Estimates for ideal, clean interfaces

[ML-predicted r2SCAN+rVV10] P4/mmm FePd(101) on a P-1 CaGe2O5(100) substrate (remark: this method failed a lab check: work of separation): separation work = 1.01 J/m2